Estimated by a model fitted to DFT

| crystal | symmetry | system | method | result |
|---|---|---|---|---|
| silicon carbide | P6<sub>3</sub>mc | migration of the N interstitial, 4H, q = -2 | surrogate HSE | migration barrier 2.08 eV |
| gallium(III) nitride | - | Mn–Zr complex (Mn<sub>Ga</sub>–Zr<sub>Ga</sub>) | surrogate HSE | pairing energy (neutral defects, energy released on pairing) 2.21 eV |